| Formula | Symmetry | System | Theory | Remark | Result |
|---|---|---|---|---|---|
| tetragonal Pd$_{5}$Mg$_{3}$ | I4/mcm | - | ML-r²SCAN | - | shear modulus 43.5 GPa |
| rhombohedral CaB$_{2}$C$_{3}$ | R$\bar{3}$m | - | ML-r²SCAN | - | K$_{0}$ 160 GPa |
| orthorhombic Mg$_{2}$BeZn$_{2}$Se$_{5}$ | Imm2 | - | ML-r2SCAN+rVV10 | - | K$_{0}$ 62 GPa |
| monoclinic Nb$_{2}$Ti$_{3}$Ge$_{4}$ | P2$_{1}$/c | (11$\bar{1}$) facet | ML-r²SCAN | - | work function φ 4.16 eV |
| NASICON-type SrZr$_{4}$(PO$_{4}$)$_{6}$ | - | chlorine-on-oxygen substitution (Cl$_\text{O}$) | ML-r2SCAN with HSE06 band edges | further charges may be stable | trap level E$_{t}$ − E$_{v}$ (+1/0) 4.60 eV |
| rhombohedral KScO$_{2}$ | R$\bar{3}$m | neutral scandium vacancy (V$_\text{Sc}$), at the Sc-rich extreme | ML-r²SCAN | - | E$_{f}$ 13.64 eV |
| PdCoO$_{2}$ in contact with SiGe(001) | - | - | ML-r2SCAN with HSE06 band edges | this method failed a lab check | Φ$_{Bn}$ 0.53 eV |
| Ni4PdGa | Cmmm | - | ML-r²SCAN | - | ΔH$_{f}$ -0.16 eV per atom |
| Y2Ir2Rh | Immm | - | ML-r²SCAN | - | Drude plasma frequency 3.84 eV |
| monoclinic Ca$_{3}$Al$_{3}$N$_{5}$ | C2/c | (100) facet | ML-r²SCAN | - | ionization potential (IP) 2.89 eV |
| Nb3Te on 3C-SiC(001) | - | - | ML-r²SCAN | - | energy per unit interface area 1.81 J m⁻² |
| triclinic Be$_{15}$VO$_{16}$ | P1 | oxygen vacancy (Vac$_\text{O}$) | ML-r2SCAN with HSE06 band edges | further charges may be stable | trap level E$_{t}$ − E$_{v}$ (+1/0) 1.64 eV |
| Y2NiB3 | Pmmm | - | ML-r²SCAN | - | electron-phonon resistivity at 300 K 34.2 μΩ cm |
| tetragonal HfMgSb | P4/nmm | (001) facet | ML-r²SCAN | - | work function φ 3.48 eV |
| monolayer BiOCl on WSi2(110) | - | - | ML-r2SCAN+rVV10 | - | rigid work of separation 0.50 J m⁻² |
| Y2Ni3IrP4 | P-4m2 | - | ML-r²SCAN | - | Drude plasma frequency 3.38 eV |
| melt-quenched amorphous (SiO$_{2}$)$_{0.675}$(Ta$_{2}$O$_{5}$)$_{0.265}$(Al$_{2}$O$_{3}$)$_{0.06}$ | - | - | an ML model of a learned potential | - | density (d) 4.11 g/cm³ |
| tetragonal WO$_{3}$(001)/orthorhombic TiSi(001) interface | - | - | ML-r2SCAN+rVV10 | this method failed a lab check | work of separation W$_{sep}$ 1.65 J m⁻² |
| amorphous Al38Hf30Ni19Sc13 oxide | - | - | ML-r2SCAN+rVV10 | a learned potential made the glass | elastic modulus 142 GPa |
| Sr dissolved in Ni at 600 K | - | - | ML-r²SCAN | - | intergranular segregation free energy -2.19 eV |
| rhombohedral Cd$_{3}$FePo$_{2}$Te$_{2}$ | R$\bar{3}$ | for T = 300 K | ML-r2SCAN+rVV10 | - | lattice contribution to thermal conductivity in the isotopically pure limit 0.85 W/mK |
| RhPb$_{2}$ in contact with Cd$_{2}$SeTe(001) | - | - | ML-r2SCAN with HSE06 band edges | this method failed a lab check | Φ$_{Bn}$ 0.05 eV |
| monoclinic zinc diarsenide (ZnAs$_{2}$) | P2$_{1}$/c | for T = 300 K | ML-r²SCAN | - | lattice contribution to thermal conductivity in the isotopically pure limit 10.7 W/mK |
| tetragonal FeMg$_{4}$ | P4/mmm | (100) facet | ML-r²SCAN | - | specific surface energy 0.92 J m⁻² |